Machine-learning estimates.

formula & symmetry & method & predicted band gap [eV] \\
\hline
ScLi$_2$RbB$_2$S$_6$ & P-3 & ML-HSEsol & 3.22 \\
Ga$_{3}$BO$_{6}$ & Pna2$_{1}$, no. 33 & ML-hybrid DFT (HSE06) & 4.99 \\
Hf2MoRuSb2 & I-42d & ML-hybrid DFT (HSE06) & 0.84 \\
C$_{8}$H$_{16}$BaN$_{6}$O$_{8}$ & P2$_{1}$/c, no. 14 & ML-hybrid DFT (HSE06) & 5.39 \\